{"compound": "Ir (001)/Li2O (111)", "method": "ML-r2SCAN+rVV10 with HSE06 band edges", "electron barrier [eV]": 4.44}